Predictions of a model fitted to DFT for materials that may not exist:

1. In0.125Ga0.875N/Mg0.0625Cd0.25Zn0.6875O (substrate: GaN(10−10)): ML-HSE06 + spin-orbit coupling (remark: this method failed a lab check) valence band offset E_v(In0.125Ga0.875N) − E_v(Mg0.0625Cd0.25Zn0.6875O) 0.0 eV
2. Ge/Zn0.875Cd0.125S0.1875Se0.8125 (substrate: GaAs(001)): ML-HSE06 + spin-orbit coupling (remark: this method failed a lab check) valence band offset E_v(Ge) − E_v(Zn0.875Cd0.125S0.1875Se0.8125) 1.5 eV
3. In0.125Ga0.875As/In0.3125Al0.6875As (substrate: GaAs(001)): ML-HSE06 + spin-orbit coupling (remark: this method failed a lab check) valence band offset E_v(In0.125Ga0.875As) − E_v(In0.3125Al0.6875As) 0.3 eV
4. GaAs0.6875P0.3125/Al0.375Ga0.625As0.875Sb0.125 (substrate: InP(110)): ML-HSE06 + spin-orbit coupling (remark: this method failed a lab check) valence band offset E_v(GaAs0.6875P0.3125) − E_v(Al0.375Ga0.625As0.875Sb0.125) 0.0 eV
5. GaAs0.625Sb0.375/Al0.625Ga0.375As0.875Sb0.125 (substrate: GaAs(001)): ML-HSE06 + spin-orbit coupling (remark: this method failed a lab check) valence band offset E_v(GaAs0.625Sb0.375) − E_v(Al0.625Ga0.375As0.875Sb0.125) 0.7 eV
6. CdS0.5625Te0.4375/AlSb (substrate: ZnSe(001)): ML-HSE06 + spin-orbit coupling (remark: this method failed a lab check) valence band offset E_v(CdS0.5625Te0.4375) − E_v(AlSb) -1.0 eV
7. ZnSe/Zn0.625Mg0.375S (substrate: ZnS0.75Te0.25(001)): ML-HSE06 + spin-orbit coupling (remark: this method failed a lab check) valence band offset E_v(ZnSe) − E_v(Zn0.625Mg0.375S) 1.0 eV
8. Ge/In0.4375Ga0.5625As0.0625P0.9375 (substrate: Si(001)): ML-HSE06 + spin-orbit coupling (remark: this method failed a lab check) valence band offset E_v(Ge) − E_v(In0.4375Ga0.5625As0.0625P0.9375) 1.0 eV
9. In0.75Ga0.25As/Al0.625Ga0.375As0.5Sb0.5 (substrate: InP(001)): ML-HSE06 + spin-orbit coupling (remark: this method failed a lab check) valence band offset E_v(In0.75Ga0.25As) − E_v(Al0.625Ga0.375As0.5Sb0.5) -0.1 eV
10. GaSb0.5625P0.4375/AlAs0.5P0.5 (substrate: GaAs(001)): ML-HSE06 + spin-orbit coupling (remark: this method failed a lab check) valence band offset E_v(GaSb0.5625P0.4375) − E_v(AlAs0.5P0.5) 1.2 eV
11. In0.9375Ga0.0625As/In0.25Ga0.75Sb (substrate: InP(001)): ML-HSE06 + spin-orbit coupling (remark: this method failed a lab check) valence band offset E_v(In0.9375Ga0.0625As) − E_v(In0.25Ga0.75Sb) -0.8 eV
12. GaAs0.1875Sb0.8125/Al0.9375Ga0.0625As0.3125Sb0.6875 on AlAs(001): ML-HSE06 + spin-orbit coupling (remark: this method failed a lab check) valence band offset E_v(GaAs0.1875Sb0.8125) − E_v(Al0.9375Ga0.0625As0.3125Sb0.6875) 0.6 eV
13. ZnS0.3125Se0.6875/Ge (substrate: GaAs(001)): ML-HSE06 + spin-orbit coupling (remark: this method failed a lab check) valence band offset E_v(ZnS0.3125Se0.6875) − E_v(Ge) -1.6 eV
14. Al0.125Ga0.875As0.8125P0.1875/In0.1875Al0.625Ga0.1875P (substrate: GaAs(001)): ML-HSE06 + spin-orbit coupling (remark: this method failed a lab check) valence band offset E_v(Al0.125Ga0.875As0.8125P0.1875) − E_v(In0.1875Al0.625Ga0.1875P) 0.6 eV
15. In0.4375Ga0.5625Sb/In0.1875Al0.8125Sb (substrate: In0.6875Ga0.3125Sb(001)): ML-HSE06 + spin-orbit coupling (remark: this method failed a lab check) valence band offset E_v(In0.4375Ga0.5625Sb) − E_v(In0.1875Al0.8125Sb) 0.3 eV
16. In0.8125Ga0.1875P/AlAs0.5Sb0.5 (substrate: InP(001)): ML-HSE06 + spin-orbit coupling (remark: this method failed a lab check) valence band offset E_v(In0.8125Ga0.1875P) − E_v(AlAs0.5Sb0.5) -0.4 eV